Machine-learning estimates, not calculations

crystal & symmetry & case & functional & binding energy (positive if they attract) (between neutral defects) [eV] \\
\hline
4H-SiC & P6$_{3}$mc & As–S complex (As$_\text{Si}$–S$_\text{Si}$) & ML-predicted HSE06 & 0.48 \\